Surrogate-model predictions

ML-r2SCAN+rVV10 predicts that a film of bcc lithium (111) on tetragonal titanium trialuminide (101) has a work of separation of 2.1 J/m².
ML-r2SCAN+rVV10 gives a film of cubic scandium monoselenide (100) on cubic cadmium sulfide (100) (remark: this method failed a lab check: work of separation) a work of separation of 0.9 J/m².
ML-r2SCAN+rVV10 predicts that P6422 TaSi2(10-11) on F-43m AgI(110) (remark: this method failed a lab check: work of separation) has a work of separation of 0.9 J/m².
ML-r2SCAN+rVV10 predicts that a film of hexagonal Ti2AlC (0001) on C15 YPt2 (110) has a work of separation of 4.3 J/m².